Machine-learning estimates, not calculations

When the (S_C + S_C) complex in 4H-SiC is calculated with ML-estimated HSE06, the Eb for neutral defects (energy released on pairing) is 0.27 eV.
We ran ML-estimated HSE06 on the (Na_Hf + Se_O) complex in HfO2 (space group Pca2_1) and found that its Eb for Na_Hf′′′ + Se_O•• ⇌ (Na_Hf–Se_O)′ (energy released on pairing) is 2.38 eV.
When the (Ta_In + W_In) complex in bixbyite In2O3 (space group Ia-3) is calculated with ML-estimated HSE06, the Eb for Ta_In•• + W_In••• ⇌ (Ta_In–W_In)••••• (energy released on pairing) is -1.73 eV.
We ran ML-HSE06 on the (Li_Be + Cl_i) complex in bromellite (BeO) and found that its Eb for neutral defects (energy released on pairing) is 5.53 eV.